tetragonal NiIr5Sb2 (#140)
functional: ML-DFT-r2SCAN
plasma energy ħω_p: 2.83 eV

rhombohedral TaTiZrBaN4 (#160)
functional: ML-DFT-r2SCAN
plasma energy ħω_p: 4.33 eV

ZrIrPt2 (P4/mmm)
functional: ML-DFT-r2SCAN
plasma energy ħω_p: 4.68 eV

tetragonal Ga3ZnCo3 (#107)
functional: ML-DFT-r2SCAN
ħω_p (r²SCAN): 3.45 eV

trigonal PtCuTh18Ca3Sr6 (#156)
functional: ML-DFT-r2SCAN
plasma energy ħω_p: 1.88 eV

trigonal Mn4TaW (#164)
functional: ML-DFT-r2SCAN
plasma energy ħω_p: 1.57 eV

tetragonal SrZn2CoP2Ir (#139)
functional: ML-DFT-r2SCAN
plasma energy ħω_p: 3.68 eV

orthorhombic Hf10Lu3LiN6O5 (#38)
functional: ML-r²SCAN, from the Fermi surface
average plasma frequency: 2.95 eV

ZrPdGe (Pnma)
functional: ML-DFT-r2SCAN
plasma energy ħω_p: 0.99 eV

NbAu2Ga2 (Amm2)
functional: ML-DFT-r2SCAN
plasma energy ħω_p: 3.91 eV

Ba5CaCu5Si3 (Pbam)
functional: ML-DFT-r2SCAN
plasma energy ħω_p: 1.83 eV

monoclinic Sn12Rh2Sc (#15)
functional: ML-DFT-r2SCAN
plasma energy ħω_p: 2.81 eV